Surrogate-model predictions for materials that may not exist (not simulated directly):

We ran an ML model of a dielectric-dependent hybrid + SOC on the CaHfO₃/SrSnO₃ interface, (001) orientation, at the in-plane lattice constant of SrSnO₃ (remark: this method failed a lab check) and found that its valence band step from SrSnO₃ to CaHfO₃ is 0.3 eV. We ran ML-r2SCAN+rVV10 on monolayer WSi2N4 on MoSi2(110) and found that its Wad (unrelaxed) is 0.4 J/m2. When a (0 1 2) slab of Y₂BeAs (No. 11) is calculated with ML-RPBE, the RPBE Ead(OH) is -2.2 eV. We ran ML-r²SCAN on Li₂MgGeH₆F₂ (No. 136) and found that its bulk modulus K is 39 GPa. We ran ML-HSE06 + SOC on the Mg₀.₃₇₅Cd₀.₀₆₂₅Zn₀.₅₆₂₅O/AlGaN (Al fraction 0.25) interface, (0001) orientation, at the in-plane lattice constant of GaN (remark: this method failed a lab check) and found that its valence band step from Al₀.₂₅Ga₀.₇₅N to Mg₀.₃₇₅Cd₀.₀₆₂₅Zn₀.₅₆₂₅O is -0.1 eV. When the interchange of one S atom and one Pu atom in Na₂PuSe₂S (No. 12) (charge: 0) is calculated with ML-r²SCAN, the swap energy ΔE_swap for two nearby atoms is 4.8 eV. When a-Te₀.₉₄Ge₀.₀₆ is calculated with ML-HSE06 (remark: a learned potential made the glass), the estimated energy gap excluding band tails is 1.1 eV. When Sc₅InB₃N (No. 62) is calculated with ML-r2SCAN, quasi-harmonic to first order, the r2SCAN-calculated average linear thermal expansivity at T = 300 K is 9 ppm/K. When Ba₃SiS₆ (No. 1) is calculated with ML-r²SCAN, the E_f is -1.8 eV/atom. We ran ML-r2SCAN+rVV10 on a (0 1 0) slab of EuI₃ (No. 63) and found that its work function φ is 6.4 eV. We ran ML-r2SCAN+rVV10 on a-Te₀.₈₄Ti₀.₁₆Ox (remark: a learned potential made the glass) and found that its formation energy E_f is -1.4 eV/atom. We ran ML-r2SCAN+rVV10 on the SrTiO₃(100)/PrOBr(001) interface (remark: this method failed a lab check) and found that its work per unit area to separate the interface into two free surfaces is 0.5 J/m2. When BaCa2RhO6 (P21/c) is calculated with ML-HSE06, the estimated VBM–CBM gap is 1.6 eV. We ran ML-r²SCAN on CaCdBi₂N₂O₂ (No. 143) and found that its electron band mass is 0.4 mₑ. We ran ML-r²SCAN on BaSnSi₃O₉ (No. 127) (temperature: 300 K) and found that its κ_lat without phonon-isotope scattering is 4 W/m·K. When AuGa2 on Si(110), with segregated W is calculated with ML-r²SCAN, the interfacial energy σ is 1.0 J/m2. We ran an ML model of a learned potential on a-Sb₀.₄₆Ge₀.₄Se₀.₁₄ and found that its specific mass is 5.5 g/cm^3. We ran ML-r2SCAN with hybrid band edges on a-P₀.₉B₀.₁O₂.₄ on a GaN substrate (remark: a learned potential made the glass; this method failed a lab check) and found that its conduction band offset (CBO, P₀.₉B₀.₁O₂.₄ relative to GaN) is 4.9 eV. We ran ML-r²SCAN on Sc5ZrAu6 (Immm) and found that its E_f is -0.8 eV/atom. We ran ML-r2SCAN with HSE06 band edges on NbAl₃ in contact with InP(100) (remark: this method failed a lab check) and found that its Ec − EF at the interface is 0.2 eV. We ran ML-r²SCAN on Ca2MnZn4Pd9Au5 (C2/m) and found that its E_f is -0.5 eV/atom. We ran ML-r2SCAN+rVV10 on K6H8AuC5S5Br5 (C2/m) and found that its E_f is -0.7 eV/atom. We ran ML-r2SCANh on Mg3Ta4Te9O20 (P2/m) and found that its estimated VBM–CBM gap is 0.4 eV. When a-SiO₂/(Y,Nb)Ox/a-HfO₂ (Y:Nb = 75:25 in the interlayer) is calculated with ML-r²SCAN (remark: a learned potential made the glass; this method failed a lab check; the HfO2 is largely crystalline), the threshold voltage shift is -0.28 V. We ran ML-r²SCAN on CuPt₃Al₄ (No. 6) and found that its electron-phonon resistivity at 300 K is 12 μΩ cm. When Ta3Ti2Zn2Cu2P3O24 (Cc) is calculated with ML-r²SCAN, the E_f is -2.4 eV/atom. When a (02-21) slab of PdGa₆ (No. 166) is calculated with ML-r²SCAN, the work function φ is 4.3 eV. When Ho₅Al₂₄ (No. 217) is calculated with ML-r²SCAN (remark: 4f levels left out), the estimated VBM–CBM gap is 0.0 eV. We ran ML-r²SCAN on a (1 1 2) slab of Mo₃Si (No. 140) and found that its specific surface energy is 2.9 J/m2. We ran ML-r²SCAN on a (1 0 0) slab of ordered SrGa₀.₅Al₁.₅ (No. 25) and found that its work function φ is 3.2 eV. When the La₂BiO₂(101)/HfS₂(0001) interface is calculated with ML-r2SCAN+rVV10 (remark: this method failed a lab check), the work per unit area to separate the interface into two free surfaces is 0.9 J/m2. When amorphous Hf68Nb21La11 oxide is calculated with ML-r²SCAN (remark: a learned potential made the glass), the static dielectric constant is 21.